{"formula": "glassy Si₆As₁₇S₇₇ (at.%)", "xc": "ML-HSE", "remark": "a learned potential made the glass", "estimated bandgap without tail states [eV]": 3.01}
{"formula": "C₁₇H₁₅N₂O₂", "sg": "Cc", "xc": "ML-r²SCAN+rVV10", "G [GPa]": 5.5}
{"formula": "amorphous SiO₂–HfO₂ dielectric stack incorporating a layer of Ca–Yb–O with cation fractions of 50% Ca and 50% Yb", "xc": "ML-r²SCAN", "remark": "a learned potential made the glass; this method failed a lab check; the HfO2 is largely crystalline", "ΔV_T [V]": -0.602}
{"formula": "amorphous Ga0.8La0.2O1.5 on Ge", "xc": "ML-r²SCAN with hybrid band edges", "remark": "a learned potential made the glass; this method failed a lab check", "conduction band offset (Ga₀.₈La₀.₂O₁.₅ minus Ge) [eV]": 1.06}
{"formula": "amorphous Lu62Hf38 oxide", "xc": "ML-r²SCAN with HSE06's shift", "remark": "a learned potential made the glass; this method failed a lab check", "estimated optical band gap E_g from the Tauc plot [eV]": 5.38}
{"formula": "La6 Nb1 S2", "sg": "P6̄2m", "xc": "ML-r²SCAN", "incompressibility [GPa]": 48.6}
{"formula": "In0.0625Ga0.9375As/In0.1875Al0.8125As0.8125Sb0.1875 on In0.045Ga0.955As(001)", "xc": "ML-HSE06 + SOC", "remark": "this method failed a lab check", "ΔE_v (In₀.₀₆₂₅Ga₀.₉₃₇₅As relative to In₀.₁₈₇₅Al₀.₈₁₂₅As₀.₈₁₂₅Sb₀.₁₈₇₅) [eV]": 0.06}
{"formula": "glassy In₂O₃–ZnO–SiO₂–SnO₂ (55 mol% In₂O₃, 17.1 mol% ZnO, 17.1 mol% SiO₂, 10.9 mol% SnO₂)", "xc": "ML-r²SCAN+rVV10", "remark": "a learned potential made the glass", "formation energy E_f [eV per atom]": -1.91}
{"formula": "InSb₀.₃₁₂₅P₀.₆₈₇₅/InAs heterostructure (substrate: In₀.₆₂₅Ga₀.₃₇₅As(001))", "xc": "ML-HSE06 + SOC", "remark": "this method failed a lab check", "ΔE_v (InP₀.₆₈₇₅Sb₀.₃₁₂₅ relative to InAs) [eV]": 0.17}
{"formula": "Ba3 Na1 Ru1 S6", "sg": "R3̄c", "xc": "ML-r²SCANh", "static dielectric constant κ": 14.8}
{"formula": "largely disordered WBa/a-Al₂O₃ interface", "xc": "ML-r²SCAN", "remark": "a learned potential made the glass; this method failed a lab check", "effective work function [eV]": 3.13}
{"formula": "Be1 Mo1 N3 Na1", "sg": "Cc", "xc": "ML-r²SCAN", "E_f [eV per atom]": -0.69}
{"formula": "N4 Y1 Zr4", "sg": "I4/m", "case": "(001) face", "xc": "ML-RPBE", "RPBE-calculated nitrogen adsorption energy ΔE_N* [eV]": -2.87}
{"formula": "PbTiO₃/BiInO₃ heterostructure (substrate: BaZrO₃(001))", "xc": "an ML model of a dielectric-dependent hybrid + SOC", "remark": "this method failed a lab check", "ΔE_c (BiInO₃ relative to PbTiO₃) [eV]": 0.80}
{"formula": "Ag1 Ca2 O6 W1", "sg": "P1", "case": "Th dopant on an Ag site (Th_Ag)", "xc": "an ML model of the study of a defect (r²SCAN, against HSE06's band edges)", "remark": "further charges may be stable", "defect formation energy E_f (E_F at midgap, most favorable chemical potentials) [eV]": 0.63}
{"formula": "Cu3 Se2 Tl1", "sg": "C2/m", "case": "(201) face, from the bulk band edges", "xc": "ML-r²SCAN", "E_vac − E_VBM [eV]": 4.21}